CuAu6 (space group No. 148) by ML-r²SCAN => ΔHf 0.0 eV atom⁻¹